Estimated by a model fitted to DFT

With ML-r2SCAN+rVV10, we obtain for I4/mmm TiGa3(112) on Im-3m W(110) a work of separation of 4.11 J/m².